ML estimates:

the AlGaN2(0001)–RuO2 interface was studied in ML-r2SCAN with HSE06 band edges (remark: this method failed a lab check), where its Schottky barrier height for electrons equals 1.9 eV.

Nb3Te on InGaAs2(001) was studied in ML-r2SCAN, where its interface energy equals 0.3 J/m2.

Os4Ir5 (I4/mmm) was studied in ML-r2SCAN, where its predicted energy band gap equals 0.0 eV.

the α-Ga2O3(0001)–AuSb2 interface was studied in ML-r2SCAN, where its interface energy equals 1.3 J/m2.